Surrogate-model predictions

ML-estimated r²SCAN+rVV10 predicts that VIr₃(110) (Pm3̄m)/Li₂AgSb(110) (F4̄3m) (remark: this method failed a lab check: work of separation) has a work of separation per unit area of 3.02 J m⁻².
ML-estimated r²SCAN+rVV10 gives Tl₂PtCl₆(111) (Fm3̄m)/CaF₂(111) (Fm3̄m) a work of separation per unit area of 0.31 J m⁻².